Surrogate-model predictions

When PtSi(101) grown on TaSi₂(0001) is calculated with surrogate r²SCAN+rVV10, the work of interfacial separation is 3.3 J m⁻².
We ran surrogate r²SCAN+rVV10 on Im-3m W(110) on I4/mmm SnF4(001) (remark: this method failed a lab check: work of separation) and found that its work of interfacial separation is 0.9 J m⁻².
When Sn(100) deposited on V₂C(110) is calculated with surrogate r²SCAN+rVV10 (remark: this method has passed no lab check, and failed one on pairs that react), the work of separation (WoS) is 2.7 J m⁻².
We ran surrogate r²SCAN+rVV10 on CoGa(110) grown on Ta₂B(001) and found that its work of interfacial separation is 4.1 J m⁻².
When F-43m SiC(110) on Fm-3m Ar(111) is calculated with surrogate r²SCAN+rVV10, the work of interfacial separation is 0.2 J m⁻².
We ran surrogate r²SCAN+rVV10 on Y₂C(0001) grown on Pd₂B(110) and found that its work of interfacial separation is 3 J m⁻².
We ran surrogate r²SCAN+rVV10 on hexagonal C(0001) grown on YAg(111) and found that its work of interfacial separation is 0.9 J m⁻².
We ran surrogate r²SCAN+rVV10 on ZrSi₂(021) grown on TmTl(110) and found that its work of interfacial separation is 2.3 J m⁻².
When La₄Ti₃O₁₂(0001) grown on MgB₉N(0001) is calculated with surrogate r²SCAN+rVV10, the work of interfacial separation is 1.3 J m⁻².
When I41md NbP(101) on Pm-3m SrMg(110) is calculated with surrogate r²SCAN+rVV10, the work of interfacial separation is 2.5 J m⁻².